1. rhombohedral Fr3Ho2Br9 (space group No. 167): ML-r2SCAN+rVV10 Debye temperature 124 K
2. hexagonal Y3Ag3Au2 (space group No. 189): ML-r2SCAN Debye temperature 214 K
3. tetragonal Sc4FeCo2P5 (space group No. 123): ML-r2SCAN Debye temperature 575 K
4. ScSb(P2O7)2 (space group Pna21): ML-r2SCAN Debye temperature 528 K
5. tetragonal Ag2AuAsTe4 (space group No. 121): ML-r2SCAN+rVV10 Debye temperature 142 K
6. tetragonal Cs2RbIn6 (space group No. 123): ML-r2SCAN Debye temperature 132 K
7. ScMnNiGe2 (space group I-4m2): ML-r2SCAN Debye temperature 370 K
8. La10Mg8Mn12Cu5Pt5 (space group Pm): ML-r2SCAN Debye temperature 250 K
9. monoclinic CsEuAsS3 (space group No. 14): ML-r2SCAN+rVV10 Debye temperature 182 K
10. GaGeTe (space group P4/nmm): ML-r2SCAN+rVV10 Debye temperature 216 K
11. orthorhombic Cu3ZrSe4 (space group No. 25): ML-r2SCAN+rVV10 Debye temperature 229 K
12. orthorhombic Sr2ScAlS5 (space group No. 36): ML-r2SCAN Debye temperature 346 K